Rough figures, taken from calculations and perturbed at random

| compound | symmetry | system | functional | remark | result |
|---|---|---|---|---|---|
| 4H-SiC | P63mc | interstitial N next to interstitial O | approximate HSE06 | N_i–O_i can rearrange into a lower defect; the host may rearrange around N_i–O_i(+1) | (1+/1−) transition level above the valence band 1.79 eV |
| Al2O3 | R-3c | S migration by the interstitial mechanism, corundum, charge -2 | approximate r2SCAN | - | 3D migration barrier 2.92 eV |
| silicon | - | defect pair of a substitutional gallium impurity and a substitutional carbon impurity (GaSi–CSi) | approximate HSE06 | - | pairing energy (> 0 is attractive) for (C_Si-Ga_Si)′ formed from C_Si× + Ga_Si′ 0.3 eV |
| monoclinic hafnia | - | defect pair of the nitrogen interstitial and substitutional fluorine on the oxygen site (Nᵢ–F_O) | approximate HSE06 | F_O–N_i can rearrange into a lower defect; N_i can rearrange into a lower defect | pairing energy (> 0 is attractive) for (F_O-Nᵢ)••• formed from F_O• + Nᵢ•• 0.02 eV |
| yttria | Ia3̄ | interstitial germanium (Geᵢ) diffusion, bixbyite, q=0 | approximate r2SCAN | - | 3D migration barrier 1.25 eV |
| C | Fd-3m | Mg on C's site next to Si on C's site | approximate HSE06 | - | pairing energy (> 0 is attractive) for (Mg_C-Si_C)• formed from Mg_C• + Si_C× 1.63 eV |
| hafnium silicate | I4₁/amd | oxygen divacancy (VO–VO) | approximate HSE06 | - | (0/2−) transition level above the valence band 6.01 eV |
| alpha-quartz silica | P3₂21 | defect pair of the copper interstitial and substitutional germanium on the silicon site (Cuᵢ–Ge_Si) | approximate HSE06 | - | pairing energy (> 0 is attractive) for (Ge_Si-Cuᵢ)•• formed from Ge_Si× + Cuᵢ•• 0.22 eV |
| aluminum nitride | - | defect pair of an aluminum vacancy defect and substitutional beryllium on the aluminum site (VAl–BeAl) | approximate HSE06 | Be_Al–v_Al(+2) can rearrange into a lower defect; the host may rearrange around Be_Al–v_Al(+2); Be_Al–v_Al can rearrange into a lower defect; v_Al can rearrange into a lower defect | pairing energy (> 0 is attractive) for (Be_Al-Vac_Al)•• formed from Be_Al× + Vac_Al• + h⁺ 2.23 eV |
| hexagonal La2O3 | P-3m1 | interstitial H next to interstitial O | approximate HSE06 | - | pairing energy (> 0 is attractive) for (Hᵢ-Oᵢ)• formed from Hᵢ• + Oᵢ× -0.13 eV |
| STO | I4/mcm | interstitial beryllium (Beᵢ) diffusion, tetragonal, q=+2 | approximate r2SCAN | - | 3D migration barrier 1.51 eV |
| GeO2 | P42/mnm | Hf migration by the interstitial mechanism, rutile, charge +2 | approximate r2SCAN | At the lowest form or the saddle a carrier is only weakly bound, and spreads over much of the supercell | ΔEm for migration in the (0 0 1) plane 2.74 eV |
| gallium nitride | - | defect pair of a nitrogen vacancy defect and substitutional phosphorus on the nitrogen site (VN–PN) | approximate HSE06 | - | (0/1−) acceptor level above the valence band 2.71 eV |
| monoclinic ZrO2 | P21/c | Cl on O's site next to interstitial H | approximate HSE06 | at or just beyond a band edge in HSE06 | (1−/2−) double acceptor level above the valence band 5.36 eV |
| gallium arsenide | - | defect pair of substitutional tin on the gallium site and substitutional magnesium on the gallium site (SnGa–MgGa) | approximate HSE06 | - | pairing energy (> 0 is attractive) for Fermi energy at the valence band edge 0.25 eV |
| rutile SnO2 | P42/mnm | Zn on Sn's site next to Zn on Sn's site | approximate HSE06 | the host may rearrange around Zn_Sn–Zn_Sn(+2); the host may rearrange around Zn_Sn–Zn_Sn(0) | (2+/0) transition level above the valence band 0.01 eV |